Surrogate-model predictions

Task: estimate the ML-estimated HSE06 result for Br on N's site next to Sn on Si's site in β-Si3N4 (remark: shallow levels aren't counted).
Answer: +2/0 level, VBM-referenced 2.39 eV